Surrogate-model predictions

We ran ML-predicted r²SCAN+rVV10 on P63/mmc ZrNi3 (10-10) on Pm-3m SrTl (110) and found that its work of separation (WoS) is 2.5 J m-2.
When P63/mcm Hf5Si3 (10-10) on Pnnm CrB4 (101) is calculated with ML-predicted r²SCAN+rVV10, the work of separation (WoS) is 4 J m-2.
We ran ML-predicted r²SCAN+rVV10 on Pnma GeS (100) on Cmc21 Ag5SbS4 (110) and found that its work of separation (WoS) is 0.3 J m-2.
We ran ML-predicted r²SCAN+rVV10 on F-43m GaN (111)A on P-3m1 Tm2O2S (0001) and found that its work of separation (WoS) is 2.4 J m-2.
We ran ML-predicted r²SCAN+rVV10 on C2/m TaTe2 (20-1) on P-3m1 La2O2Se (0001) (remark: this method failed a lab check: work of separation) and found that its work of separation (WoS) is 0.5 J m-2.
When Fm-3m TiC (100) on I4/mmm HfH2 (101) is calculated with ML-predicted r²SCAN+rVV10, the work of separation (WoS) is 2.6 J m-2.
We ran ML-predicted r²SCAN+rVV10 on P63/mmc Ta4AlC3 (0001) on P63/mmc Cr2AlC (10-10) and found that its work of separation (WoS) is 3.1 J m-2.
When Fd-3m LuRh2 (111) on P-62m Pd2Ge (10-10) is calculated with ML-predicted r²SCAN+rVV10, the work of separation (WoS) is 3.5 J m-2.
When P4/nmm SrTiN2 (001) on I-4 Cu2ZnSnS4 (100) is calculated with ML-predicted r²SCAN+rVV10, the work of separation (WoS) is 0.8 J m-2.
We ran ML-predicted r²SCAN+rVV10 on Fd-3m ZrW2 (110) on Pnma Ir2Si (100) and found that its work of separation (WoS) is 6.2 J m-2.
When Fm-3m HfN (100) on Fm-3m Pb (100) is calculated with ML-predicted r²SCAN+rVV10, the work of separation (WoS) is 1.3 J m-2.
When Pm-3m NdCd(100) on Amm2 BaTiO3(010) is calculated with ML-predicted r²SCAN+rVV10 (remark: this method failed a lab check: work of separation), the work of separation (WoS) is 2 J m-2.
When P-3m1 SrZn2P2 (0001) on I4/mmm Th2N2Te (101) is calculated with ML-predicted r²SCAN+rVV10, the work of separation (WoS) is 1.1 J m-2.
When Fm-3m Co2MnSi(110) on Pnma Sb2Se3(101) is calculated with ML-predicted r²SCAN+rVV10 (remark: this method failed a lab check: work of separation), the work of separation (WoS) is 1.8 J m-2.
When Fm-3m Cu (111) on Fm-3m KCl (100) is calculated with ML-predicted r²SCAN+rVV10 (remark: this method failed a lab check: work of separation), the work of separation (WoS) is 0.3 J m-2.
We ran ML-predicted r²SCAN+rVV10 on R-3m Bi4Se3 (0001) on P42/mnm V8N (100) and found that its work of separation (WoS) is 2.9 J m-2.
We ran ML-predicted r²SCAN+rVV10 on Pm-3m ThRh3 (110) on F-43m BeS (110) (remark: this method failed a lab check: work of separation) and found that its work of separation (WoS) is 1.8 J m-2.
We ran ML-predicted r²SCAN+rVV10 on P63/mmc Os(10-10) on F-43m GaAs(100) (remark: this method failed a lab check: work of separation) and found that its work of separation (WoS) is 3 J m-2.
When Fm-3m Al (111) on I4/mmm TiH2 (101) is calculated with ML-predicted r²SCAN+rVV10, the work of separation (WoS) is 1.7 J m-2.
We ran ML-predicted r²SCAN+rVV10 on Pm-3m YPd3(100) on I4/mcm Hf2Ge(211) and found that its work of separation (WoS) is 4 J m-2.
When Im-3m Fe (110) on F-43m GaAs (111)A is calculated with ML-predicted r²SCAN+rVV10 (remark: this method failed a lab check: work of separation), the work of separation (WoS) is 2.5 J m-2.
We ran ML-predicted r²SCAN+rVV10 on I41md TaP (103) on Fd-3m LaNi2 (100) and found that its work of separation (WoS) is 3 J m-2.
When I41/amd LuVO4 (110) on Pmc21 AlGaN2 (110) [wurtzite (10-10)] is calculated with ML-predicted r²SCAN+rVV10, the work of separation (WoS) is 1.6 J m-2.
When P-6m2 TaN (11-20) on P63/mmc MgMoN2 (0001) is calculated with ML-predicted r²SCAN+rVV10 (remark: this method failed a lab check: work of separation), the work of separation (WoS) is 3.3 J m-2.